Estimates for ideal, clean interfaces

{"formula": "film of ZrSi (010) [Cmcm] on Ca (110) [Fm3̄m]", "xc": "estimated r2SCAN+rVV10", "work of separation [J/m²]": 1.59}
{"formula": "film of RbO (001) [Immm] on CoO (100) [Fm3̄m]", "xc": "estimated r2SCAN+rVV10", "work of separation [J/m²]": 0.31}
{"formula": "film of ZrRu (100) [Pm3̄m] on ScAlO₃ (100) [Pnma]", "xc": "estimated r2SCAN+rVV10", "remark": "this method failed a lab check: work of separation", "work of separation [J/m²]": 2.37}
{"formula": "KBr (001) covered by Sb (0001)", "xc": "estimated r2SCAN+rVV10", "remark": "this method failed a lab check: a work of adhesion's change between two substrates", "work of separation [J/m²]": 0.21}
{"formula": "film of TbZn (111) [Pm3̄m] on MgMoN₂ (0001) [P6₃/mmc]", "xc": "estimated r2SCAN+rVV10", "remark": "this method failed a lab check: work of separation", "work of separation [J/m²]": 2.94}
{"formula": "Fm-3m Ag(110) on P63/mmc Li3P(0001)", "xc": "estimated r2SCAN+rVV10", "remark": "this method failed a lab check: work of separation", "work of separation [J/m²]": 1.04}
{"formula": "film of TaN (101̄0) [P6̄2m] on NbRu (110) [P4/mmm]", "xc": "estimated r2SCAN+rVV10", "work of separation [J/m²]": 4.6}
{"formula": "film of SrAg₅ (101̄0) [P6/mmm] on Pb (110) [Fm3̄m]", "xc": "estimated r2SCAN+rVV10", "work of separation [J/m²]": 1.34}
{"formula": "film of NdB₆ (111) [Pm3̄m] on Hf₂S (101̄0) [P6₃/mmc]", "xc": "estimated r2SCAN+rVV10", "work of separation [J/m²]": 1.59}
{"formula": "film of Al (100) [Fm3̄m] on RuB₂ (110) [Pmmn]", "xc": "estimated r2SCAN+rVV10", "work of separation [J/m²]": 2.98}
{"formula": "film of TiO (201̄) [C2/m] on SrGa₄ (112) [I4/mmm]", "xc": "estimated r2SCAN+rVV10", "work of separation [J/m²]": 1.52}
{"formula": "I41/amd Mo2N(001) on Fm-3m PbTe(100)", "xc": "estimated r2SCAN+rVV10", "remark": "this method failed a lab check: work of separation", "work of separation [J/m²]": 1.25}
{"formula": "film of Ti₅Si₃ (101̄0) [P6₃/mcm] on Tm₂O₃ (110) [Ia3̄]", "xc": "estimated r2SCAN+rVV10", "remark": "this method failed a lab check: work of separation", "work of separation [J/m²]": 2.95}
{"formula": "film of ZnP₂ (001) [P4₃2₁2] on ZnO (101̄0) [P6₃mc]", "xc": "estimated r2SCAN+rVV10", "work of separation [J/m²]": 1.4}
{"formula": "film of Al (111) [Fm3̄m] on Co₂Si (100) [Pnma]", "xc": "estimated r2SCAN+rVV10", "work of separation [J/m²]": 4.45}
{"formula": "film of TiAl (110) [P4/mmm] on LaCuO₂ (011̄2) [R3̄m]", "xc": "estimated r2SCAN+rVV10", "remark": "this method failed a lab check: work of separation", "work of separation [J/m²]": 1.75}